rhombohedral CaWO3 (R-3)
functional: ML-r2SCAN
r2SCAN high-frequency relative permittivity: 5.73

orthorhombic DyInO3
functional: ML-r2SCAN+rVV10, quasi-harmonic to first order
average linear CTE at 300 K (r2SCAN): 8.2 ppm/°C

Y4MgGa12 (Im-3m)
functional: ML-r2SCAN+rVV10, quasi-harmonic to first order
average linear CTE at 300 K (r2SCAN): 16.1 ppm/°C

Al0.4375Ga0.5625Sb/MgS0.1875Se0.8125 on GaSb(110)
functional: ML-HSE06 + SOC
remark: this method failed a lab check
band offset CBM(second layer) − CBM(first layer): -0.28 eV

amorphous CoFeHfMo alloy (atomic ratio Co:Fe:Hf:Mo = 73:11:10:6)
functional: ML-r2SCAN
remark: a learned potential made the glass; the modulus is about 15% above a fully relaxed glass's
modulus of elasticity: 154 GPa

monoclinic Rb2GeO3 (110) (C2/c)
functional: ML-r2SCAN
E_vac − E_VBM: 3.78 eV

orthorhombic Nb2W2O11 (010) (Pmn2_1)
functional: ML-r2SCAN
E_vac − E_VBM: 7.82 eV

AlAs0.5625P0.4375/Al0.6875Ga0.3125As on GaP(001)
functional: ML-HSE06 + SOC
remark: this method failed a lab check
band offset VBM(first layer) − VBM(second layer): -0.47 eV

In0.0625Al0.125Ga0.8125As/In0.375Al0.625P on GaAs(001)
functional: ML-HSE06 + SOC
remark: this method failed a lab check
band offset VBM(first layer) − VBM(second layer): 0.76 eV

rhombohedral Rb13Li10Cr6WO33 (R3m)
functional: ML-r2SCAN+U
predicted E_gap: 0.93 eV

a-GaSiTe (atomic ratio Ga:Si:Te = 18:18:64)
functional: ML-r2SCAN+D3
remark: a learned potential made the glass
form. energy: -0.10 eV per atom

In5AlS9 (P1)
functional: ML-r2SCAN+rVV10
remark: without LO-TO splitting
maximum zone-center phonon frequency (no LO-TO splitting): 455 cm-1